Machine-learning estimates, not calculations

## MoS2 (P63/mmc), migration of interstitial Al, bulk 2H, charge +3
estimated HSE06 results
hopping barrier for long-range diffusion: 1.23 eV

## InGaAs2 (P-4m2), diffusing Ru interstitials [+1], ordered zinc-blende
ML-estimated r2SCAN results
migration energy: 0.48 eV

## zircon, ZrSiO4, Be substituting for Si next to an extra, interstitial Na atom
ML-predicted HSE06 results
binding energy in the neutral charge state: 5.95 eV

## zinc-blende ZnS, nearest-neighbor pair of interstitial nickel and a Na_Zn substitution
ML-HSE06 results
charge-conserving binding energy for Na_Zn(-1) + Ni_i(+1) → Na_Zn–Ni_i(0): 0.76 eV

## HfO2 (Pca21), F_O-S_O complex
ML-predicted HSE06 results
complex binding energy, F_O(+1) + S_O(+6) → F_O–S_O(+7): -0.84 eV

## rutile SnO2, molybdenum replacing a tin atom paired with a manganese interstitial
estimated HSE06 results
association energy for Mo_Sn(+1) + Mn_i(0) → Mo_Sn–Mn_i(+1): 0.82 eV

## α-quartz SiO2, 1NN complex of C occupying one O site with the V_Si defect
ML-HSE06 results
remark: shallow levels aren't counted
ε(+2/+1) − E_V: 3.52 eV

## beta-Ga2O3 (C2/m), Cl_O-Li_Ga pair
ML-predicted HSE06 results
remark: shallow levels aren't counted
(+1/0) level measured from the valence band maximum: 1.15 eV